Surrogate-model predictions

1. Mg(0001)/O-terminated delafossite-type PdCoO2(0001) stack: ML-predicted r²SCAN+rVV10 (remark: this method has passed no lab check, and failed one on pairs that react) work of separation 4.76 J/m²
2. W(110) [Im-3m]/Ti2AlN(0001) [P6_3/mmc] interface: ML-predicted r²SCAN+rVV10 work of separation 6.09 J/m²
3. Pt(001)/monoclinic tungsten trioxide-type WO3(−101) stack: ML-predicted r²SCAN+rVV10 (remark: this method failed a lab check: a work of adhesion's change between two substrates) work of separation 0.63 J/m²
4. Pt2B(0001) [P6_3/mmc]/VB(010) [Cmcm] interface: ML-predicted r²SCAN+rVV10 work of separation 4.7 J/m²
5. P4/nmm Ta2Se(001) on P4/nmm BaHI(001): ML-predicted r²SCAN+rVV10 (remark: this method failed a lab check: work of separation) work of separation 0.24 J/m²
6. Ni3P(110) [I-4]/SnSb2Te4(0001) [R-3m] interface: ML-predicted r²SCAN+rVV10 (remark: this method failed a lab check: work of separation) work of separation 0.96 J/m²
7. Ag(111)/rock salt-type NbN(001) stack: ML-predicted r²SCAN+rVV10 (remark: this method has passed no lab check, and failed one on pairs that react) work of separation 1.63 J/m²
8. LaAlO3(01-12) [R-3c]/RbF(100) [Fm-3m] interface: ML-predicted r²SCAN+rVV10 work of separation 0.63 J/m²